Estimates, from a fitted model

For each compound: ML-estimated band gap [electron volts]; ML-estimated Debye characteristic temperature [K]; ML-estimated thermal conductivity [W m⁻¹ K⁻¹]; ML-estimated volume per atom [Å³ per atom]
MoFe2CaAs2O10 | 1.88 382 1.76 13.33
As0.81P0.19 | 0.32 244 5.3 21.7
Tb4Pd(SO)4 | 1.40 329 2.67 17.06
Ge2Sb2O5 | 2.16 311 4.07 16.23
ScLi3S3 | 2.89 454 3.05 17.28
MgTe4Sb2 | 0.51 184 0.90 30.8
Sn0.37Ca0.63S | 2.15 315 1.54 24.1
W0.9Nb0.1Se2 | 1.39 224 14.5 20.4
AgBaNdSe3 | 2.10 209 0.97 27.5
CuGa0.4Cr0.6O2 | 2.94 463 3.94 11.00
Bi10ZnK4S18 | 1.26 184 0.63 26.9
V4SiSe8 | 0.36 275 1.41 20.1
In0.19Ga1.81O3 | 4.66 525 8.0 10.78
Ga1.78Cu0.22O3 | 3.46 535 7.4 10.43
Sb2S2.65Se0.35 | 1.50 209 1.00 24.6
KTe0.98Se0.02 | 1.27 154 0.79 42.0
Ti0.9Ge0.1As2O7 | 3.42 475 3.40 12.89
YMgZn5GaTe9 | 1.46 205 1.38 29.2
Bi2Te1.89Se1.11 | 0.26 167 1.02 32.1
cubic Zn0.92Cd0.08In2S4 (Fd-3m) | 2.35 283 2.73 21.4
Tb2In6ReTeS13 | 1.30 238 0.76 22.8
monoclinic SmLiSe2O6 (P2_1/c) | 4.75 317 1.47 14.25
orthorhombic SmBa2AlTe5 (Cmc2_1) | 1.43 174 0.57 35.3
Al0.95Fe0.05Sb2Te2BrCl4 | 1.65 146 0.64 30.5